Estimates, from a fitted model

# ML-estimated resistivity [μΩ·cm]; ML-estimated thermal conductivity k [W/(m K)]
PrCrAs3: 174 4.25
Rh0.5Pb2.5: 60 12.8
TiNbInPt: 80 12.2
Cu3Ge8Mo7: 105 8.3
LuAl2.8Se0.2: 28.5 28.6
Sr(PtGa)2: 24.8 31.9
La3SbC2: 309 2.16
Si0.7Sn0.3Ru1.25: 95 10.7